Estimates, from a fitted model

Columns: ML-estimated formation energy [eV per atom]; ML-estimated coefficient of linear thermal expansion [10⁻⁶/K]; ML-estimated atomic volume [Å³ per atom]; ML-estimated bulk modulus [GPa]
Bi2Se0.97Te2.03 -0.20 15 32.4 39
B2 O4 Pt1 -2.02 4.0 9.06 220
YbRhO3 -2.32 8 11.06 200
Pd8Sn21 -0.38 16 22.1 90
FeAl0.9Zn2.1 -0.13 17 13.70 110
Zr7Cl16 -1.97 19 22.8 33
copper(II) hexafluorozirconate (CuZrF6) -3.19 22 14.51 12
Co2 Cs6 F24 K5 Y3 -3.32 23 18.74 38